# Values estimated by a neural network for real and hypothetical materials

Q: What does ML-r2SCAN+rVV10 give for K4Mg3Cl10 [I4/mmm]?
A: The B0 is 31.9 GPa.

Task: estimate the ML-r2SCAN result for MgCo3B2 [P6/mmm].
Answer: B0 213 GPa

Q: What does ML-r2SCAN give for Ir4SiP3 [Pm]?
A: The B0 is 230 GPa.

Q: What does ML-r2SCAN give for Ca3Np4Ni36Ge6Ru7 [Im-3m]?
A: The B0 is 174 GPa.